Q: What does ML-r²SCAN give for LuCu4Al8 (I4/mmm)?
A: The root mean square (RMS) electron velocity on the Fermi surface is 7.04 ×10⁵ m/s.